{"compound": "Rb3Bi3NpS8", "space_group": "R-3m", "system": "vacancy on the Np sublattice (V_Np)", "method": "ML-DD-RSH-CAM", "remark": "further charges may be stable", "trap depth E_c − E_t (-/0) [eV]": 1.60}
{"compound": "Ba3CaMg4Hg4Se12", "space_group": "Cmcm", "system": "Li replacing Mg (Li_Mg)", "method": "ML-DD-RSH-CAM", "remark": "further charges may be stable", "trap depth E_c − E_t (-/0) [eV]": 1.89}
{"compound": "V2O3(SO4)2", "space_group": "C2/c", "system": "native vanadium interstitial", "method": "ML-r2SCAN with HSE06 band edges", "remark": "further charges may be stable", "trap depth E_c − E_t (-/0) [eV]": 0.37}
{"compound": "MgPdSi2O6", "space_group": "Cmmm", "system": "vacancy on the Mg sublattice (V_Mg)", "method": "ML-DFT-HSE06", "remark": "further charges may be stable", "trap depth E_c − E_t (-/0) [eV]": 3.10}
{"compound": "HgZnTe2", "space_group": "Cm", "system": "Pt on Hg's site", "method": "ML-DFT-HSE06", "remark": "further charges may be stable", "trap depth E_c − E_t (-/0) [eV]": 0.30}
{"compound": "BiSb3O9", "space_group": "P2_1/m", "system": "N replacing Sb (N_Sb)", "method": "ML-r2SCAN with HSE06 band edges", "remark": "further charges may be stable", "trap depth E_c − E_t (-/0) [eV]": 1.86}
{"compound": "Sn3GeSe4", "space_group": "Pm", "system": "P replacing Se (P_Se)", "method": "ML-DFT-HSE06", "remark": "further charges may be stable", "trap depth E_c − E_t (-/0) [eV]": 0.96}
{"compound": "BaSiSe3", "space_group": "P21/c", "system": "Mg on Si's site", "method": "ML-DFT-HSE06", "remark": "further charges may be stable", "trap depth E_c − E_t (-/0) [eV]": 2.07}
{"compound": "C6H8MnN8O4", "space_group": "Pnnm", "system": "vacancy on the H sublattice (V_H)", "method": "ML-DFT-HSE06", "remark": "further charges may be stable", "trap depth E_c − E_t (-/0) [eV]": 1.51}
{"compound": "K3BAs2", "space_group": "C2/c", "system": "H at an interstitial site (H_i)", "method": "ML-r2SCAN+rVV10 with HSE06 band edges", "remark": "further charges may be stable", "trap depth E_c − E_t (-/0) [eV]": 1.09}
{"compound": "PdMoS4", "space_group": "Cmm2", "system": "S on Mo's site", "method": "ML-r2SCAN+rVV10 with HSE06 band edges", "remark": "further charges may be stable", "trap depth E_c − E_t (-/0) [eV]": 0.49}
{"compound": "MgZnTeSe", "space_group": "R3m", "system": "N replacing Te (N_Te)", "method": "ML-DFT-HSE06", "remark": "further charges may be stable", "trap depth E_c − E_t (-/0) [eV]": 2.40}
{"compound": "AlN", "space_group": "P6_3mc", "system": "vacancy on the N sublattice (V_N)", "method": "ML-DD-RSH-CAM", "remark": "further charges may be stable", "trap depth E_c − E_t (-/0) [eV]": 1.01}
{"compound": "AgAl5Se8", "space_group": "P-42m", "system": "Mg replacing Al (Mg_Al)", "method": "ML-DFT-HSE06", "remark": "further charges may be stable", "trap depth E_c − E_t (-/0) [eV]": 2.04}
{"compound": "Bi2Ge3O9", "space_group": "P6_3/m", "system": "Te replacing Bi (Te_Bi)", "method": "ML-DFT-HSE06", "remark": "further charges may be stable", "trap depth E_c − E_t (-/0) [eV]": 1.63}
{"compound": "CdS2", "space_group": "Pa-3", "system": "F replacing S (F_S)", "method": "ML-r2SCAN with HSE06 band edges", "remark": "further charges may be stable", "trap depth E_c − E_t (-/0) [eV]": 1.89}
{"compound": "BeTe", "space_group": "P6_3mc", "system": "Mg replacing Be (Mg_Be)", "method": "ML-DFT-HSE06", "remark": "further charges may be stable", "trap depth E_c − E_t (-/0) [eV]": 0.06}
{"compound": "TeAs4Se8", "space_group": "F-43m", "system": "Se on As's site", "method": "ML-r2SCAN+rVV10 with HSE06 band edges", "remark": "further charges may be stable", "trap depth E_c − E_t (-/0) [eV]": 0.28}
{"compound": "Sr2Ca(AlO3)2", "space_group": "C2/m", "system": "O vacancy", "method": "ML-DD-RSH-CAM", "remark": "further charges may be stable", "trap depth E_c − E_t (-/0) [eV]": 0.50}
{"compound": "FeSbSe", "space_group": "P2_1/c", "system": "Ni replacing Se (Ni_Se)", "method": "ML-r2SCAN with HSE06 band edges", "remark": "further charges may be stable", "trap depth E_c − E_t (-/0) [eV]": 0.58}
{"compound": "As2S3", "space_group": "P-1", "system": "O on As's site", "method": "ML-DD-RSH-CAM", "remark": "further charges may be stable", "trap depth E_c − E_t (-/0) [eV]": 1.67}
{"compound": "BaGeO3", "space_group": "C2/c", "system": "Sb replacing Ge (Sb_Ge)", "method": "ML-r2SCAN with HSE06 band edges", "remark": "further charges may be stable", "trap depth E_c − E_t (-/0) [eV]": 1.98}
{"compound": "LaMg3Bi3", "space_group": "R-3", "system": "Sc replacing Mg (Sc_Mg)", "method": "ML-DD-RSH-CAM", "remark": "further charges may be stable", "trap depth E_c − E_t (-/0) [eV]": 0.01}
{"compound": "ScGaBi4Ir2S12", "space_group": "P-1", "system": "Mn replacing Ir (Mn_Ir)", "method": "ML-DFT-HSE06", "remark": "further charges may be stable", "trap depth E_c − E_t (-/0) [eV]": 1.11}
{"compound": "Ca3Ge2As4", "space_group": "P2_1/c", "system": "Ir replacing As (Ir_As)", "method": "ML-r2SCAN with HSE06 band edges", "remark": "further charges may be stable", "trap depth E_c − E_t (-/0) [eV]": 0.62}
{"compound": "Ba2BN2F", "space_group": "Pnma", "system": "C replacing N (C_N)", "method": "ML-DD-RSH-CAM", "remark": "further charges may be stable", "trap depth E_c − E_t (-/0) [eV]": 2.29}
{"compound": "Cu2BeGeS4", "space_group": "I-42m", "system": "Sb replacing Ge (Sb_Ge)", "method": "ML-r2SCAN with HSE06 band edges", "remark": "further charges may be stable", "trap depth E_c − E_t (-/0) [eV]": 0.47}
{"compound": "Sr3WN4", "space_group": "Pmn21", "system": "Ni on W's site", "method": "ML-r2SCAN with HSE06 band edges", "remark": "further charges may be stable", "trap depth E_c − E_t (-/0) [eV]": 1.72}
{"compound": "SnSeS", "space_group": "P3m1", "system": "Sb on Sn's site", "method": "ML-DD-RSH-CAM", "remark": "further charges may be stable", "trap depth E_c − E_t (-/0) [eV]": 0.37}
{"compound": "Ag2Ga2Te3S", "space_group": "C2", "system": "vacancy on the S sublattice (V_S)", "method": "ML-DD-RSH-CAM", "remark": "further charges may be stable", "trap depth E_c − E_t (-/0) [eV]": 0.47}
{"compound": "Cs2TiTeSe2", "space_group": "Cmcm", "system": "vacancy on the Ti sublattice (V_Ti)", "method": "ML-DD-RSH-CAM", "remark": "further charges may be stable", "trap depth E_c − E_t (-/0) [eV]": 0.98}
{"compound": "NaMgN", "space_group": "P4/nmm", "system": "vacancy on the Na sublattice (V_Na)", "method": "ML-r2SCAN+rVV10 with HSE06 band edges", "remark": "further charges may be stable", "trap depth E_c − E_t (-/0) [eV]": 2.06}